Task: estimate the ML-HSE06 result for the (100) surface of BaS4 (space group P4/mcc) (from the bulk band edges).
Answer: E_vac − E_VBM 5.9 eV

Task: estimate the ML-HSE06 result for the (100) Ba₂Mn₃(HPO₄)₂(PO₄)₂ surface (space group P2₁/c) (from the bulk band edges).
Answer: E_vac − E_VBM 6.2 eV

Q: What does ML-r2SCAN+rVV10 give for monolayer BiOCl on ZrTe2?
A: The unrelaxed separation energy per unit area is 0.2 J/m2.

Task: estimate the ML-r2SCAN result for Zr₅GaSb₂ (space group I4/mcm).
Answer: formation energy from the elements -0.8 eV per atom

Q: What does ML-PBEsol give for the (111) surface of Ti4Ga5Ge15 (space group Pn-3m)?
A: The workfunction is 4.5 eV.

Q: What does ML-r2SCAN give for the GaN(0001)/YAu interface?
A: The specific interface energy γi is 0.6 J/m2.

Q: What does ML-HSE06 give for Cs₂SbF₅ (space group Cmcm)?
A: The estimated bandgap energy is 6.0 eV.

Q: What does ML-DD-RSH-CAM give for a Hᵢ center in Sr₃WO₆ (space group R-3) (remark: further charges may be stable)?
A: The (0/-) thermodynamic transition level above the valence band edge is 5.5 eV.